Within ML-r²SCAN, TiIrSiGa [I-4m2] is found to have a real part of the dielectric function at 633 nm of 5.

YCu8Ga2 [C2/m] was studied in ML-r²SCAN, where its real part of the dielectric function at 633 nm equals -13.

Nd2Sb [I4/mmm] was studied in ML-r2SCAN+rVV10, where its real part of the dielectric function at 633 nm equals 4.

SrCd2Hf2 [I4/mmm] was studied in ML-r²SCAN, where its real part of the dielectric function at 633 nm equals 0.

Within ML-r²SCAN, Pd6ZnAg [Cmmm] is found to have a real part of the dielectric function at 633 nm of -10.

Within ML-r²SCAN, ordered Ti2Te2.25S0.75 [P2_1/m] is found to have a real part of the dielectric function at 633 nm of 6.

Within ML-r²SCAN, Y2Rh3CuAs4 [P-4m2] is found to have a real part of the dielectric function at 633 nm of 0.

V2FePd5 [Pbam] was studied in ML-r²SCAN, where its real part of the dielectric function at 633 nm equals -3.

Within ML-r²SCAN, HfCu3Ge2 [Immm] is found to have a real part of the dielectric function at 633 nm of 6.

Within ML-r²SCAN, CoNi4IrRh4 [P-1] is found to have a real part of the dielectric function at 633 nm of -21.

MnCu3Zn4 [R3] was studied in ML-r²SCAN, where its real part of the dielectric function at 633 nm equals -9.

Y3AgAu5 [P-62m] was studied in ML-r²SCAN, where its real part of the dielectric function at 633 nm equals -6.

Nb4BN2 [Cmcm] was studied in ML-r²SCAN, where its real part of the dielectric function at 633 nm equals -1.

Y8MnBi3Te4As2 [Cmm2] was studied in ML-r2SCAN+rVV10, where its real part of the dielectric function at 633 nm equals 9.

Within ML-r2SCAN+rVV10, Ba2NiRhGa4 [Amm2] is found to have a real part of the dielectric function at 633 nm of -5.

ZrIrSi2 [Cmcm] was studied in ML-r²SCAN, where its real part of the dielectric function at 633 nm equals 2.

Ti2IrPd5 [Pbam] was studied in ML-r²SCAN, where its real part of the dielectric function at 633 nm equals 8.

Y2Ga4SnZn3 [P-4m2] was studied in ML-r²SCAN, where its real part of the dielectric function at 633 nm equals -3.

Within ML-r²SCAN, LaGa6Zn [P3m1] is found to have a real part of the dielectric function at 633 nm of -17.

Ba4Ti18Zn3Bi3P3 [P-6m2] was studied in ML-r²SCAN, where its real part of the dielectric function at 633 nm equals 1.

Within ML-r²SCAN, HoCoSn [Pnma] is found to have a real part of the dielectric function at 633 nm of 4.

Within ML-r²SCAN, Ta2Fe3Ir [P6_3/mmc] is found to have a real part of the dielectric function at 633 nm of -2.

Within ML-r²SCAN, YSc4Pt5 [P4/mmm] is found to have a real part of the dielectric function at 633 nm of -7.

Within ML-r²SCAN, SmAu3Al7 [R-3c] is found to have a real part of the dielectric function at 633 nm of 7.